Ba6HfTe4S6 [P-3] | ML-DD-RSH-CAM with spin-orbit coupling | estimated band gap: 1.6 eV
Cu1 O3 Ti1 [C2/m, #12] | ML-r2SCAN | shear modulus: 54 GPa
ZrNiAs [P21] | ML-r2SCAN (remark: without LO-TO splitting) | top optical phonon: 274 cm-1
hexagonal barium nickelate (101̄0) with a cubic silicon (110) overlayer | ML-r2SCAN+rVV10 with HSE06 band edges | valence offset (film less substrate): 1.9 eV
F6 Nb1 V1(1 1 1̄) surface [C2/m, #12], from the bulk band edges | ML-r2SCAN | ionization energy: 4.6 eV
Ba2SeF2 [I4/mmm] | ML-r2SCAN+rVV10 | hole mass: 1.2 m_e
Ti3V6GeW2O28 [Cc] | ML-r2SCAN+U | hole mass: 7 m_e
N3 Sc3 Zr1(011̄8) surface [R3m, #160] | ML-r2SCAN | surface energy: 1.5 J/m2